| Compound | Space group | System | Theory | Remark | Result |
|---|---|---|---|---|---|
| triclinic ordered Ga2.5Al1.5F11 | P1 | - | ML-r2SCAN+rVV10 | - | formation energy -3.21 eV/atom |
| tetragonal Ca2Pt4PdSn3 | P-4m2 | - | ML-DFT-r2SCAN | - | predicted band gap 0.00 eV |
| a-InO0.766N0.49 | - | - | ML-r2SCAN+rVV10 | a learned potential made the glass | formation energy -1.06 eV/atom |
| triclinic AuSc2O6 | P-1 | (110) face, from the bulk band edges | ML-r2SCAN+U | - | ionization potential 6.81 eV |
| tetragonal MgZr3C4 | I4/mmm | - | ML-DFT-r2SCAN | - | plasma frequency 4.59 eV |
| triclinic Co4Ge3As | P-1 | (001) face | ML-RPBE | - | adsorption energy of CO by RPBE -1.57 eV |
| trigonal Bi2In4S9 | P-3c1 | point defect Mg_{In}, at the defect's most favorable μ limit | ML-r2SCAN with HSE06 band edges | further charges may be stable | formation energy with Fermi level in mid gap 0.06 eV |
| cubic Sc3GaO | Pm-3m | - | ML-DFT-r2SCAN | - | predicted band gap 0.00 eV |
| Sb (0001)/single-layer BiOBr junction | - | - | ML-r2SCAN+rVV10 | - | unrelaxed work of separation 0.24 J/m² |
| monoclinic Cs10Li5Am5Br12Cl18 | P21/c | - | ML-r2SCAN+rVV10 | - | predicted band gap 0.30 eV |
| interface of In0.1875Al0.75Ga0.0625As with InP (substrate: GaAs(001)) | - | - | ML-HSE06 + SOC | this method failed a lab check | electron barrier from the first layer into the second -0.39 eV |
| trigonal In2UO6 | P321 | - | ML-r2SCAN+rVV10 | - | predicted band gap 2.18 eV |
| C2/m Nb2Se(001) on R-3m Sb2Te3(0001) | - | - | ML-r2SCAN+rVV10 with HSE06 band edges | this method failed a lab check | electron barrier -0.33 eV |
| tetragonal Hf4Y3Si | P4/mmm | - | ML-DFT-r2SCAN | - | shear modulus 44.0 GPa |
| YGa4N5 | Pmn21 | - | ML-TASK | - | predicted band gap 2.38 eV |
| triclinic BaYNb2O3N3 | P1 | - | ML-DFT-HSE06 | - | static dielectric constant 41.4 |
| orthorhombic Ag2CuReO4Te | P212121 | point defect V_{Re} | ML-r2SCAN with HSE06 band edges | further charges may be stable | transition level above valence band (0/-1) 0.64 eV |
| TiAl3-type NbGa3 | - | (001) face | ML-DFT-r2SCAN | - | adsorption energy of N by r2SCAN -0.52 eV |
| monoclinic CoHf2O5 | P21/m | - | ML-r2SCAN+U and HSE06 | - | electronic permittivity 4.16 |
| LaIr5 on Ge(111) | - | - | ML-r2SCAN with HSE06 band edges | this method failed a lab check | electron barrier 0.59 eV |
| orthorhombic MgCaZnP2 | Cmc21 | T = 300 K | ML-r2SCAN+rVV10 | - | isotopically pure lattice thermal conductivity 3.8 W/(m K) |
| orthorhombic Ca6Co(CN2)2N3 | P21212 | - | ML-DFT-HSE06 | - | predicted band gap 2.21 eV |
| rhombohedral Rb2U3ZrO12 | R-3m | (0001) face | ML-DFT-r2SCAN | - | surface energy 0.42 J/m2 |
| monoclinic Co4Ni2Pd3 | C2/m | - | ML-DFT-r2SCAN | - | plasma frequency 5.53 eV |